Within ML-r2SCAN and r2SCAN+rVV10, Zn3CaO4 (P-43m, cubic) is found to have an electronic permittivity of 3.88. Ba3SeS2 (Immm, orthorhombic) was studied in ML-r2SCANh, where its electronic permittivity equals 4.39. Within ML-r²SCAN, Ca2SbF (P21/c, monoclinic) is found to have an electronic permittivity by r2SCAN of 6.84. Within ML-r²SCAN, LaBi2O4F (P21/c, monoclinic) is found to have an electronic permittivity by r2SCAN of 4.76. Cs2Li3P3O10 (C2/c, monoclinic) was studied in ML-r²SCAN, where its electronic permittivity equals 2.38. SrCaBiTaO6 (P21, monoclinic) was studied in ML-HSE, where its electronic permittivity equals 4.41. Within ML-r²SCAN, Sr2CaSnO5 (Cmc21, orthorhombic) is found to have an electronic permittivity of 3.64. Within ML-r²SCAN, Cs3InGe2SCl10 (Immm, orthorhombic) is found to have an electronic permittivity by r2SCAN of 3.81. Within ML-r²SCAN, iron dioxide (C2, monoclinic) is found to have an electronic permittivity by r2SCAN of 9.0. Ba2CaNiPb2F12 (P-31c, trigonal) was studied in ML-r2SCAN+U and HSE06, where its electronic permittivity equals 2.49. Within ML-r2SCAN and r2SCAN+rVV10, scandium sesquisulfide (Pnma, orthorhombic) is found to have an electronic permittivity of 8.6. Within ML-HSE, Ni3La3(BO3)5 (P63mc, hexagonal) is found to have an electronic permittivity of 3.57. Within ML-r²SCAN, AgCd2GaTe4 (I-42m, tetragonal) is found to have an electronic permittivity by r2SCAN of 8.6. Within ML-r²SCAN, silver antimony ditelluride (Cc, monoclinic) is found to have an electronic permittivity by r2SCAN of 27.7. Cs4K2Ge3F18 (C2/c, monoclinic) was studied in ML-HSE, where its electronic permittivity equals 2.00. Ca12Co2Sn9O29 (P21/m, monoclinic) was studied in ML-r2SCAN+U and HSE06, where its electronic permittivity equals 3.92. MgIn2(BO3)2 (P-1, triclinic) was studied in ML-r2SCAN and HSE06, where its electronic permittivity equals 3.57. Within ML-r2SCAN and r2SCAN+rVV10, BaAgAsTe3 (P21/m, monoclinic) is found to have an electronic permittivity of 13.6. barium calcium tungsten oxide (R-3, rhombohedral) was studied in ML-r²SCAN, where its electronic permittivity equals 4.18. C16I12CoN8 (P-1, triclinic) was studied in ML-r2SCAN+rVV10 and HSE06, where its electronic permittivity equals 3.77. Ba2Y2O5 (Ima2) was studied in ML-HSE, where its electronic permittivity equals 3.53. In15CuO24 (C2, monoclinic) was studied in ML-HSE, where its electronic permittivity equals 4.43. Zn2VReO8 (C2) was studied in ML-r²SCAN, where its electronic permittivity equals 3.51. Within ML-r²SCAN, RbNaTiF6 (Pbcm, orthorhombic) is found to have an electronic permittivity of 2.11.